Calculated results with some random noise added

Crystal; Symmetry; Case; Method; Remark; Binding energy (positive if they attract) (C_O(+6) + Ge_Zr(0) → C_O–Ge_Zr(+6)) [eV]
monoclinic ZrO2; P21/c; C on O's site next to Ge on Zr's site; approximate hybrid DFT (HSE06); "the host may rearrange around C_O–Ge_Zr(+6); C_O–Ge_Zr(+6) may not be converged; C_O(+6) may not be converged"; 1.35